Compound & Space group & Theory & Remark & Result \\
\hline
Ca$_2$RuIn(100) slab & C2/m, monoclinic & ML-RPBE & - & ΔE$_{ads}$(CO) at the RPBE level -1.42 eV \\
Sr$_2$CoH$_6$ & Fm-3m, cubic & ML-DFT (r2SCAN) & without LO-TO splitting & highest optical phonon frequency at Γ 1636 cm-1 \\